Ba2UTe6H (P1) by ML-r2SCAN shifted to the HSE06 gap → Abbe number Vd 7.4
CdCu2P2O8 (P-1) by ML-r2SCAN shifted to the HSE06 gap → Abbe number Vd 31.8
magnesium zinc chloride MgZn2Cl6 (C2/c) by ML-r2SCAN+rVV10 shifted to the HSE06 gap → Abbe number Vd 44.4
Mg3(SeO3)2Br2 (C2/m) by ML-r2SCAN+rVV10 shifted to the HSE06 gap → Abbe number Vd 34.7
potassium zirconium molybdenum oxide K8ZrMo6O24 (C2/m) by ML-r2SCAN shifted to the HSE06 gap → Abbe number Vd 31.6
C6H15Cl2N (P-1) by ML-r2SCAN+rVV10 shifted to the HSE06 gap → Abbe number Vd 57.3
cesium scandium manganese fluoride Cs2ScMn2F9 (I4/mmm) by ML-r2SCAN+U shifted to the HSE06 gap → Abbe number Vd 74
Cu2MoO3(TeO3) (P21/c) by ML-r2SCAN shifted to the HSE06 gap → Abbe number Vd 7.9
BAlPtO5 (C2/c) by ML-r2SCAN shifted to the HSE06 gap → Abbe number Vd 19.6
Rb3PdNb4P8O32 (P1) by ML-r2SCAN shifted to the HSE06 gap → Abbe number Vd 22.2
Pr2O3 (praseodymium(III) oxide) (Ia-3) by ML-r2SCAN shifted to the HSE06 gap → Abbe number Vd 36.2
FeN2H6AsO4 (Pnma) by ML-r2SCAN+U shifted to the HSE06 gap → Abbe number Vd 26.6
MgZnH4Se2S2O16 (P21/c) by ML-r2SCAN shifted to the HSE06 gap → Abbe number Vd 63
C6H10I2Cu2F2O2 (C2/c) by ML-r2SCAN+rVV10 shifted to the HSE06 gap → Abbe number Vd 30.5
Pd2Mn4K3Fr4F21 (P2/m) by ML-r2SCAN+U shifted to the HSE06 gap → Abbe number Vd 18.9
NiSb2S2O4F12 (P-1) by ML-r2SCAN+U+rVV10 shifted to the HSE06 gap → Abbe number Vd 46.9